Surrogate-model predictions

## hexagonal AuSn (10-11)/tetragonal Sr₂Nb₅O₉ (001) interface
ML-r²SCAN+rVV10 results
work of separation per unit area: 1.25 J/m2